Surrogate-model predictions

At the ML-predicted r²SCAN+rVV10 level, a film of Ru(0001) (P63/mmc) on Sr3V2O8(0001) (R-3m) (remark: this method failed a lab check: work of separation) shows a work of separation of 0.92 J/m^2.
According to ML-predicted r²SCAN+rVV10, a film of TiB2(10-11) (P6/mmm) on Mo(111) (Im-3m) has a work of separation of 4 J/m^2.
At the ML-predicted r²SCAN+rVV10 level, Pm-3m Ti3AlN(111) on Fm-3m Au(111) shows a work of separation of 3.91 J/m^2.
At the ML-predicted r²SCAN+rVV10 level, P4/mmm TiAl(110) on I4/m Ti4O5(100) shows a work of separation of 2.43 J/m^2.
According to ML-predicted r²SCAN+rVV10, Sr(001) on N-ended Ti3AlN(001) (antiperovskite structure) (remark: this method has passed no lab check, and failed one on pairs that react) has a work of separation of 1.11 J/m^2.
At the ML-predicted r²SCAN+rVV10 level, a film of Nb3Se4(10-10) (P63/m) on LaNi2(110) (Fd-3m) shows a work of separation of 2.15 J/m^2.
According to ML-predicted r²SCAN+rVV10, a film of NiSi2(110) (Fm-3m) on ScS(100) (Fm-3m) has a work of separation of 1.53 J/m^2.
At the ML-predicted r²SCAN+rVV10 level, a film of La(100) (Fm-3m) on CoGa3(001) (P42/mnm) shows a work of separation of 2.85 J/m^2.
At the ML-predicted r²SCAN+rVV10 level, P41212 Ti5Si4(101) on P213 RuSi(110) (remark: this method failed a lab check: work of separation) shows a work of separation of 4.01 J/m^2.
At the ML-predicted r²SCAN+rVV10 level, Cmce Ga(100) on P63/mcm Ti5Si3(0001) shows a work of separation of 3.19 J/m^2.
At the ML-predicted r²SCAN+rVV10 level, the Pt(111)/anti-anatase-structured Mo2N(001) interface (remark: this method has passed no lab check, and failed one on pairs that react) shows a work of separation of 3.97 J/m^2.
According to ML-predicted r²SCAN+rVV10, a film of TmMg(100) (Pm-3m) on SrS(100) (Fm-3m) (remark: this method failed a lab check: work of separation) has a work of separation of 0.92 J/m^2.
According to ML-predicted r²SCAN+rVV10, the Y(0001)/Si3N4(10−10) (α-silicon nitride type) interface (remark: this method failed its lab check) has a work of separation of 3.57 J/m^2.
At the ML-predicted r²SCAN+rVV10 level, a film of BaO2H2(001) (P21/c) on Cu2MgSiSe4(010) (Pmn21) shows a work of separation of 0.39 J/m^2.
At the ML-predicted r²SCAN+rVV10 level, Fm-3m ScS(100) on Ibam Na3AgO2(001) (remark: this method failed a lab check: work of separation) shows a work of separation of 1.05 J/m^2.
According to ML-predicted r²SCAN+rVV10, a film of Ti5Si3(10-10) (P63/mcm) on ZrO2(100) (P42/nmc) (remark: this method failed a lab check: work of separation) has a work of separation of 2.87 J/m^2.